Estimates, from a fitted model

# ML-estimated phononic thermal conductivity [W/(m K)]; ML-estimated bulk modulus [GPa]; ML-estimated thermal conductivity κ [W/(cm K)]
Ce3Mg6Bi6Mo10As8 = 3.05 92 0.0200
SiGeS4 = 6.1 26.4 0.0363
Ba3P2 = 0.95 34.4 0.0098
GaP0.39Sb0.61 = 14.4 71 0.088
SiYb = 7.2 78 0.149
Bi$_{2}$Mn$_{2}$Eu = 2.85 35.3 0.0336
Sn$_{3}$Tb$_{2}$Sr$_{4}$Se$_{8}$S$_{5}$ = 1.19 44.8 0.0076
AlMoFe2 = 17.2 191 0.194